# Approximate values from a learned model

When La3As2P (P-3m1) is calculated with ML-r2SCAN, the T_vis of a 10 nm film is 46 %.
When Ge7Se12S2 (C2) is calculated with ML-HSE06, the net magnetic moment μ is 0.00 Bohr magnetons per atom.
We ran ML-r2SCAN on MoCu2Ga3 (Pmc21) and found that its optical dielectric constant (imaginary part, 633 nm) is 19.
When Y2RhMgCu4 (Amm2) is calculated with ML-r2SCAN, the second-order elastic constant C44 is 26 GPa.